Rough figures, taken from calculations and perturbed at random

We ran approximate DFT-HSE06 on a Sn<sub>Hf</sub> center in monoclinic hafnium dioxide [P2<sub>1</sub>/c] and found that its transition level above valence band (0/-2) is 4.8 eV.